Estimates from a network trained on simulations for known or invented materials (not first-principles results)

With ML-r2SCAN, we obtain for orthorhombic Ta$_{2}$Zn$_{6}$GaNi$_{15}$ (Pmc2$_{1}$) a ΔH$_{f}$ of -0.23 eV per atom.
With ML-r2SCAN, we obtain for Cd in Cu at 450 K a Gibbs energy of GB segregation of -0.52 eV.